Properties predicted by machine learning for materials that may not exist:

TlBiPb2Cl6 in R-3 by ML-r2SCAN shifted to the HSE06 gap+SOC → refractive index n (λ = 589 nm) 2.33
BiMg2O3(OH)3 in Cm by ML-r2SCAN+rVV10 shifted to the HSE06 gap → refractive index n (λ = 589 nm) 1.96